Values estimated by a neural network for materials that may not exist (not calculations):

According to ML-r²SCAN, amorphous FeSiB (atomic ratio Fe:Si:B = 52:29:19) (remark: a learned potential made the glass) has an energy of formation of -0.03 eV per atom.

At the ML-r²SCAN+rVV10 level, AgCd2GaS4 [I-42m] shows a formation energy from the elements of -0.70 eV per atom.